# Approximate values from a learned model for known or invented materials (not calculations)

Compound  Symmetry  Theory  Result
Zn2FeBi3O8  R-3m  ML-hybrid DFT (HSE06)  optical reflectivity at photon energies below Eg 0.158
Li4ScSbO6  P-1  ML-DFT (r2SCAN)  infrared intensity IIR of the strongest IR-active phonon 1202 km/mol
Fr4KCl5  Immm  ML-r2SCAN+rVV10  c-axis electron effective mass 0.40 m_e
ScInO4  P2_1/c  ML-DFT (r2SCAN)  ΔHf (incl. SOC) -2.27 eV/atom